Approximate values from a learned model for real and hypothetical materials

[ML-HSE06 + SOC] Hg0.25Cd0.5625Mg0.1875Te/Hg0.25Zn0.25Cd0.5Te heterojunction on a (001) Zn0.375Cd0.625Te substrate (remark: this method failed a lab check): valence-band edge of Hg0.25Cd0.5625Mg0.1875Te above that of Hg0.25Zn0.25Cd0.5Te = -0.08 eV
[ML-r2SCAN+rVV10] P6/mmm YB2(11-20)/Pnma Sr2Sn(001), coincidence cell 2 (remark: this method failed a lab check): work of separation W_sep = 1.35 J/m²
[ML-r²SCAN] AgTeO2(TaO3) (Pbcn, No. 60), (1 0 0)-oriented surface, from the bulk band edges: ionization energy = 5.44 eV
[ML-r²SCAN] VFeNi14 (P4/mmm, No. 123): G = 100 GPa
[ML-r2SCAN, quasi-harmonic to first order] Be2BAsN4 (I-4): αV/3 at room temperature (r2SCAN) = 3.4 10⁻⁶/K
[an ML model of the study of adsorption in HSE06 (starting from r2SCAN+rVV10's structures)] (0 1 1) SrAl2Te2Se2 surface (Cccm, No. 66): ΔE_S* (HSE06) = 0.01 eV
[ML-r²SCAN] Ba4AcIr3O12 (C2/m, No. 12), temp. 300 K: isotopically pure κph = 1.36 W/m·K
[ML-r²SCAN] amorphous SiO2/HfO2 with a mixed-oxide dipole layer (75% Y, 25% Rb) (remark: a learned potential made the glass; this method failed a lab check; the HfO2 is largely crystalline): ΔVt = -0.868 V